Estimated by a model fitted to DFT

ML-estimated DFT-HSE06 run on diamond cubic elemental silicon (space group Fd-3m), substitutional N impurity complexed with a vanadium interstitial defect (remark: shallow levels aren't counted) finished: transition level above valence band (+1/0) = 0.54 eV
ML-HSE06 run on cubic GaAs, complex of fluorine at an arsenic site and an In_Ga substitution (remark: shallow levels aren't counted) finished: ε(+2/0) referenced to the valence band edge = 0.6 eV